Estimates for ideal, clean interfaces

ML-estimated r2SCAN+rVV10 run on TiB(210)/tetragonal MoO2(100) interface finished: work per unit area to separate the interface into two free surfaces = 3.19 J/m²